Output of a DFT surrogate for real and hypothetical materials.

ML-r2SCAN+rVV10 predicts that amorphous Pt66B34 oxynitride with 27% N (remark: a learned potential made the glass) has a density of 7.4 g/cm³. ML-r2SCAN predicts that Mn2HfSe4(01-12) [P-3m1] has a surface energy of 0.4 J/m². ML-r2SCAN gives amorphous Si45Y42Cu13 oxide (remark: a learned potential made the glass) a formation energy of -3.2 eV/atom. ML-r2SCAN+rVV10 predicts that C15H12F2N4O [P-1] has an energy of formation of -0.2 eV per atom. ML-HSE06 predicts that BaRuO4 [P-1] has an estimated band gap of 2.6 eV. ML-r2SCAN predicts that Hf2ScN [R3m] has an energy of formation of -1.0 eV per atom. ML-r2SCAN+rVV10 gives C2H5ClN6MgS [P2_1/c] an estimated band gap of 4.4 eV. ML-r2SCAN with HSE06 band edges gives LaPd3 on In2AsP(110) (remark: this method failed a lab check) an electron barrier of -0.1 eV. ML-r2SCAN+rVV10 with HSE06 band edges gives C on S's site in GeS [Pnma] (remark: further charges may be stable) a transition level above valence band (0/-1) of 0.5 eV. ML-r2SCAN predicts that ErNiB4 [Pbam] has a resistivity at 300 K of 30 μΩ cm. ML-r2SCAN gives Hf2Pd3Zn(100) [P4mm] an adsorption energy of O by r2SCAN of -2.4 eV. ML-HSE06 predicts that SrVRh4 [F-43m] has an estimated band gap of 0.0 eV. ML-r2SCAN gives Sr3LiSm2Tl4Ag2 [P2_1/m] a shear modulus of 19 GPa. ML-r2SCAN gives Mn2NbPd2 [I4/mmm] a shear modulus of 59 GPa. an ML model of the study of adsorption in HSE06+D4 (starting from r2SCAN's structures) predicts that Ba3Mg2P4(010) [C2/m] has an adsorption energy of S by HSE06+D4 of -1.9 eV. ML-r2SCAN predicts that Zr2NbB3 [P-3m1] has a resistivity at 300 K of 19 μΩ cm. ML-r2SCAN with HSE06 band edges gives a Mg dopant on a Ca site in scheelite-type calcium selenate (remark: further charges may be stable) a transition level above valence band (+1/0) of 1.0 eV. ML-HSE06 predicts that Y2BiRh3O9 [P-6m2] has an estimated band gap of 2.2 eV. ML-r2SCAN+U predicts that MgV4O9 [P4/n] has a shear modulus of 42 GPa. ML-r2SCAN gives BaMg7Ag5 [Imm2] an energy of formation of -0.2 eV per atom. ML-r2SCAN predicts that Na3YN2(111) [Ia-3] has an ionization potential of 2.1 eV. ML-r2SCAN gives MgCu2 on AlN(10-10) an interface energy of 1.8 J/m². an ML model of the study of a defect (r2SCAN, against HSE06's band edges) gives N on O's site in Ca3Ti2O7 [Cmc21] (remark: further charges may be stable) a defect's formation energy in mid-gap, under the growth that favours it of 2.0 eV. ML-r2SCAN predicts that the (001) surface of CsCaAlF6 [P21] has an ionization potential of 7.2 eV.